Machine-learning estimates, not calculations

{"compound": "diamond cubic Si", "system": "substitutional silver on the silicon sublattice next to a silicon vacancy", "method": "ML-estimated HSE06", "remark": "shallow levels aren't counted", "energy of the -1/-2 transition above the valence band top [eV]": 1.1}
{"compound": "quartz (SiO2)", "space_group": "P3221", "system": "Re replacing a Si atom paired with a Sn atom occupying a Si site", "method": "surrogate HSE06", "remark": "shallow levels aren't counted", "+3/+2 ionization level above the VBM [eV]": 0.63}